Rough figures, taken from calculations and perturbed at random.

Method: approximate r²SCAN with HSE06 band edges; property: φ_Bn; structure: Si(100) covered by Cr3Si, with Cl segregation (remark: this method failed its lab check); value: about 0.15 eV.
The entry for In_i diffusion in SnO (P4/nmm, #129, tetragonal, 1+ charge state) records the approximate r2SCAN upper limit of the migration energy for three-dimensional diffusion as about 1.37 eV.
Q: What is the approximate r2SCAN migration energy for two-dimensional diffusion in the (0 0 1) plane for the oxygen–vacancy pair moving on the nitrogen sublattice in TaN (P-6m2, #187, WC-type)? A: about 4.01 eV.
Q: What is the approximate r²SCAN with HSE06 band edges φ_Bp for 3C-SiC(110) covered by TiSi (remark: this method failed its lab check)? A: 1.6 eV.
With approximate r²SCAN+rVV10 with HSE06 band edges, the φ_Bn for Pt(001) on ZrO2-ended BaZrO3(001) (cubic perovskite structure) is about 2.6 eV.
In this work, the valence-band edge of the film above that of the substrate for P21/c Bi2O3(010) on P3121 Te(10-10) at the approximate r²SCAN+rVV10 with HSE06 band edges level is about -1.41 eV.
Here the association energy for neutral pair from neutral constituents (positive = bound) for the arsenic–vacancy pair (E center) in Ge is given by approximate HSE06 as about 1.86 eV.
The approximate HSE06 data give the dopant energy in bulk Al0.25Ga0.75As relative to bulk GaAs for interfacial As-site O in the Al0.25Ga0.75As/GaAs(001) heterostructure (sheet concentration of 1.56×10¹⁴ atoms/cm²) as -0.55 eV.
The approximate dielectric-dependent hybrid+SOC value of the valence-band edge of the first layer above that of the second layer for β-Al0.25In0.25Ga1.5O3/β-Al0.25Ga1.75O3 on β-Al0.25Ga1.75O3(010) (remark: this method failed a lab check: barrier for holes) is 0.23 eV.
At the approximate HSE06 level, the association energy for neutral pair from neutral constituents (positive = bound) for a vacant silicon site paired with a phosphorus substitutional on silicon in β-Si3N4 (remark: the host may rearrange around P_Si–v_Si(0); P_Si–v_Si can rearrange into a lower defect; v_Si can rearrange into a lower defect) is 4.86 eV.
The predicted φ_Bp for a rhombohedral Sb(0001) contact to hexagonal LaSeF(0001) (remark: this method failed a lab check: a barrier's change between two metals on one substrate), using approximate r²SCAN+rVV10 with HSE06 band edges, is 2.52 eV.
Approximate r²SCAN+rVV10 with HSE06 band edges puts the valence-band edge of the film above that of the substrate for C2221 BaNb2O6(010) on Fd-3m Bi2Sn2O7(110) at -1.4 eV.
If approximate HSE06+SOC is used for the AlAsSb (Sb fraction 0.9375)–InAs heterointerface, coherently strained to (110)-oriented InAs, the resulting conduction-band edge of the second layer above that of the first layer is about -1.39 eV.
